Surrogate-model predictions

1. monoclinic hafnium(IV) oxide, Hf-site Sc neighboring vanadium in an interstitial position: ML-estimated HSE06 hybrid DFT pairing energy (Sc(Hf) (q = -1) + vanadiumᵢ (q = +2) → (Sc(Hf)-vanadiumᵢ) (q = +1), energy released on pairing) 0.85 eV